Machine-learning estimates for materials that may not exist (not first-principles results):

ML-PBEsol run on Rb3LuNb2O8 [P-3m1] (remark: without LO-TO splitting) finished: top optical phonon = 907 cm⁻¹
ML-r2SCAN run on ThLi2As2 [P-3m1] finished: energy of formation = -1.21 eV per atom
ML-r2SCAN run on Fe3BeMn3Sc3Si8 [I4/mmm] finished: shear modulus = 101 GPa
ML-r2SCAN+rVV10 run on rhombohedral B6P(01-12) deposited on tetragonal YPO4(100) (remark: this method failed a lab check) finished: work of separation = 1.35 J/m²
ML-r2SCAN+rVV10 run on cubic RuTe2(111) deposited on cubic CaTe(100) (remark: this method failed a lab check) finished: work of separation = 0.67 J/m²
ML-HSE06 with spin–orbit coupling run on interface of CdTe0.0625S0.9375 with GaSb on a (110) InP substrate (remark: this method failed a lab check) finished: hole barrier from the first layer into the second = -1.95 eV
ML-r2SCAN+rVV10 with HSE06 band edges run on In2BaSe4 [Fddd], Mn-on-In substitution (remark: further charges may be stable) finished: transition level above valence band (0/-1) = 1.01 eV
ML-r2SCAN run on ZnAl2SiN4 [I-42m] finished: electronic permittivity by r2SCAN = 4.54
ML-r2SCAN run on Cu2C3N3H3I2 [Cmc21] finished: energy of formation = -0.04 eV per atom
ML-r2SCAN with HSE06 band edges run on Ga3AlP4 [P-43m], Mg on Al's site, in the growth that favours it most (remark: further charges may be stable) finished: formation energy with Fermi level in mid gap = 0.53 eV
ML-r2SCAN run on ZnTa5 [P21/m], Zn/Ta site exchange, charge: 0 finished: energy to exchange two nearby atoms = 0.52 eV
ML-r2SCAN+rVV10 run on CuEr3YCs3S8 [C2/m] finished: mean electron mass = 0.54 electron masses
ML-DD-RSH-CAM run on BaAs2 [P21/c], O-on-As substitution (remark: further charges may be stable) finished: transition level above valence band (0/-1) = 0.37 eV
ML-r2SCAN with HSE06's shift run on Ag0.45Si0.15Sb0.4 glass (remark: a learned potential made the glass; this method failed a lab check) finished: estimated Tauc gap = 0.63 eV
ML-HSE06 with spin–orbit coupling run on interface of Ga0.5Al0.5N with Al0.875In0.125N on a (10−10) GaN substrate (remark: this method failed a lab check) finished: hole barrier from the first layer into the second = 0.13 eV
ML-r2SCAN with HSE06 band edges run on GaInP2 [P-4m2], P-on-Ga antisite (remark: further charges may be stable) finished: transition level above valence band (0/-1) = 1.67 eV
ML-HSE06 run on amorphous Ge13Sb15Te72 (remark: a learned potential made the glass) finished: estimated gap without tail states = 1.18 eV
ML-r2SCAN+rVV10 run on SrCdSn [P63mc], (10-10) surface finished: work function = 2.40 eV
ML-r2SCAN run on ZnCu2NiTh [Imm2] finished: bulk modulus = 121 GPa
ML-r2SCAN+rVV10 run on Ac(BrO3)3·2H2O [P-1] finished: mean electron mass = 3.2 electron masses
ML-r2SCAN run on IrK2H2F8 [P21/c] finished: hole mass = 33 m_e
ML-r2SCAN+rVV10 run on Ge0.13Si0.16Se0.71 glass (remark: a learned potential made the glass) finished: density = 3.68 g/cm³
ML-r2SCAN run on V3Sb12PO40 [P-1], neutral O vacancy, O-rich finished: defect formation energy = 2.09 eV
ML-r2SCAN+rVV10 run on trigonal CaI2(0001) deposited on scheelite-type CaWO4(112) (remark: this method failed a lab check) finished: work of separation = 0.25 J/m²